Machine-learning estimates, not calculations

{"formula": "orthorhombic SrCO3(101)/cubic CaO(100) junction", "xc": "ML-estimated r2SCAN+rVV10", "work of separation [J/m^2]": 0.6}
{"formula": "tetragonal BaNb4O6(001)/cubic Ti2C(100) junction", "xc": "ML-estimated r2SCAN+rVV10", "work of separation [J/m^2]": 3.6}
{"formula": "orthorhombic CuTe(001)/tetragonal FeF2(001) junction", "xc": "ML-estimated r2SCAN+rVV10", "remark": "this method failed a lab check: work of separation", "work of separation [J/m^2]": 0.4}
{"formula": "Fd-3m PrPt2(110) on Fm-3m K2PtCl6(110)", "xc": "ML-estimated r2SCAN+rVV10", "remark": "this method failed a lab check: work of separation", "work of separation [J/m^2]": 1.7}
{"formula": "Fm-3m ScS(100) on P4mm BaTiO3(100)", "xc": "ML-estimated r2SCAN+rVV10", "remark": "this method failed a lab check: work of separation", "work of separation [J/m^2]": 1.5}
{"formula": "cubic TaC(100)/tetragonal CoSn2(100) junction", "xc": "ML-estimated r2SCAN+rVV10", "work of separation [J/m^2]": 1.3}
{"formula": "α2-Ti3Al(10-10)/cubic YZn(100) junction", "xc": "ML-estimated r2SCAN+rVV10", "work of separation [J/m^2]": 3.2}
{"formula": "cubic Pd3Sn(110)/orthorhombic Cr3C2(001) junction", "xc": "ML-estimated r2SCAN+rVV10", "work of separation [J/m^2]": 3.7}